Q: What does ML-r2SCAN give for Ba7 Ge1 Mo1 O48 Ta15 [P3, No. 143]?
A: The estimated VBM–CBM gap is 1.89 eV.